Predictions of a model fitted to DFT for known or invented materials:

vanadium monotelluride (VTe) (space group No. 59), (010)-oriented surface; an ML model of the study of adsorption in HSE06 (starting from r2SCAN's structures); adsorption energy E_ads of CO calculated with the HSE06 hybrid functional -0.20 eV
cubic NaF(100) deposited on kesterite Cu₂ZnSnS₄(100); ML-r2SCAN+rVV10 with HSE06 band edges; VBO (film − the substrate) -1.93 eV
GaAg₃OBr₃Cl (space group No. 129); ML-r²SCAN; B0 36.3 GPa
LiAl₅Sb₅I (space group No. 160); ML-r2SCAN+rVV10, without spin-orbit coupling, averaged at 300 K, over all directions; average hole effective mass 0.59 m_e
LaZnGaTe3 (space group P63mc); ML-r2SCAN+rVV10, quasi-harmonic to first order; r²SCAN orientation-averaged coefficient of linear thermal expansion at 300 K 12.5 ×10⁻⁶ K⁻¹
Y3P2Se (space group P-3m1); ML-HSE; predicted bandgap 0.00 eV
tantalum metal (Ta) (space group No. 229), dilute solid solution of aluminum; ML-r²SCAN; enthalpy of dissolution of the solute from its elemental form -0.41 eV
CsSr₂Au₃ (space group No. 71), (011)-oriented surface; ML-r²SCAN; E_surf 0.35 J m⁻²
trigonal SrMg₂Bi₂(101̄1) deposited on tetragonal Ba₂SnO₄(001); ML-r2SCAN+rVV10 with HSE06 band edges; VBO (film − the substrate) 3.80 eV
MgNiF₅ (space group No. 15); ML-r2SCAN+U; predicted bandgap 1.64 eV
amorphous W76B17Si7; ML-r²SCAN (remark: a learned potential made the glass); mass density 16.48 g/cm^3
Re(0001) on NaF(110) (rock salt structure); ML-r2SCAN+rVV10 with HSE06 band edges; barrier height ΦBn 3.28 eV
BaNb₄O₆ (space group No. 123), neutral Ba vacancy, Ba-rich chemical potentials; ML-r²SCAN; ΔEf 3.99 eV
Pt (space group Fm-3m), dilute Mn solute; ML-r²SCAN; enthalpy of dissolution of the solute from its elemental form -2.15 eV
amorphous Sb₄₉Se₃₄S₁₇; ML-r2SCAN+rVV10 (remark: a learned potential made the glass); formation energy -0.13 eV/atom
ordered CdSe₀.₂S₀.₈ (space group No. 160), interstitial Ne, at the allowed chemical potentials that minimize its formation energy; ML-r2SCAN+rVV10 with HSE06 band edges (remark: further charges may be stable); formation energy with the Fermi level at midgap 1.02 eV